## ZnAg$_2$GeS$_4$ (space group I-4), $\mathrm{Al_{Zn}}$ defect
ML-r2SCAN with HSE06 band edges results
remark: further charges may be stable
acceptor level (0/-) above E$_v$: 2.20 eV

## Ni alloyed with Tc (T = 600 K)
ML-DFT (r2SCAN) results
grain boundary segregation free energy: -0.22 eV

## MgWO$_4$(−111) with a Cu$_3$Au(111) overlayer
ML-r2SCAN+rVV10 with HSE06 band edges results
Schottky barrier height for electrons: 0.84 eV

## amorphous SiO$_2$/HfO$_2$ with a mixed-oxide dipole layer (75% Zr, 25% Mg)
ML-DFT (r2SCAN) results
remark: a learned potential made the glass; this method failed a lab check; the HfO2 is largely crystalline
V$_{th}$ shift: -0.137 V

## Mo$_6$ScS$_8$ (space group R-3)
ML-DFT (r2SCAN) results
compression modulus: 93 GPa

## YLaO$_3$/4H-SiC heterojunction
ML-r2SCAN with hybrid band edges results
remark: a learned potential made the glass; this method failed a lab check
conduction band discontinuity (insulator relative to the semiconductor): -0.01 eV

## MgSe (space group F-43m)
ML-DFT (r2SCAN) results
α$_V$/3 at 300 K: 5.9 ×10⁻⁶ K⁻¹

## WSe$_2$ monolayer contacted by ZrSiS
ML-r2SCAN+rVV10 with HSE06 band edges results
remark: this method failed a lab check
Schottky barrier height for electrons: 1.35 eV

## Al$_2$GeSe (space group I-42d), $\mathrm{Gd_{Al}}$ defect
ML-DD-RSH-CAM results
remark: further charges may be stable; 4f levels left out
acceptor level (0/-) above E$_v$: 1.95 eV

## LuB2 on SiGe(110)
ML-r2SCAN with HSE06 band edges results
remark: this method failed a lab check
Schottky barrier height for electrons: 0.66 eV

## Ca$_2$P$_2$O$_7$ (space group Ima2)
ML-DFT (r2SCAN) results
high-frequency dielectric constant ε$_∞$: 2.68

## Bi$_2$Pr$_4$LaN$_6$(11-21) surface (space group P-6m2)
ML-r2SCAN+rVV10 results
electron work function: 2.94 eV

## PtRhTi (space group P6$_3$/mmc)
ML-DFT (r2SCAN) results
compression modulus: 234 GPa

## WGe$_2$/ZnO(000-1)
ML-r2SCAN with HSE06 band edges results
remark: this method failed a lab check
Schottky barrier height for electrons: 0.11 eV

## ordered Fr$_2$Cs$_2$NbSbSe$_{1.5}$S$_{1.5}$ (space group C2/m)
ML-r2SCAN and r2SCAN+rVV10 results
low-frequency dielectric constant: 8.2

## Sc$_3$Al$_2$Si$_3$Ni$_4$Ir$_2$ (space group Amm2)
ML-DFT (r2SCAN) results
Drude plasma energy ħΩ_p: 3.11 eV

## VSnMnO$_6$ (space group Pca2$_1$)
ML-r2SCAN+U results
electron band mass: 2.46 m0

## Zr$_2$P$_3$O$_{12}$(010) surface (space group Pbcn)
ML-DFT (r2SCAN) results
electron work function: 7.14 eV

## AgBi$_{10}$Te$_2$Pt$_4$ (space group R-3m)
ML-r2SCAN+rVV10 results
estimated bandgap energy: 0.00 eV

## Fe$_6$Rh$_4$La (space group P-6m2)
ML-DFT (r2SCAN) results
compression modulus: 159 GPa

## GaTa(001) surface (space group P4/nmm)
ML-DFT-PBEsol results
surface energy per unit area: 1.31 J m⁻²

## monolayer HfSe2 on Bi(01-12)
ML-r2SCAN+rVV10 with HSE06 band edges results
remark: this method failed a lab check
Schottky barrier height for electrons: 0.22 eV

## Ni (space group P6$_3$/mmc), Pd as a dilute alloying solute
ML-DFT (r2SCAN) results
E$_{sol}$ relative to the pure solute element: 0.26 eV

## Ag(111) [Fm-3m]/SnO$_2$(101) [P4$_2$/mnm]
ML-r2SCAN+rVV10 with HSE06 band edges results
remark: this method failed a lab check
Schottky barrier height for electrons: 0.01 eV